Surrogate-model predictions

the hexagonal LaGa2(0001)/cubic Ba2MgWO6(111) interface was studied in estimated r²SCAN+rVV10 (remark: this method failed a lab check: work of separation), where its work of separation (WoS) equals 1.7 J/m2.

Im-3m Ta(110) on Pbcn W2C(010) was studied in estimated r²SCAN+rVV10, where its work of separation (WoS) equals 5.47 J/m2.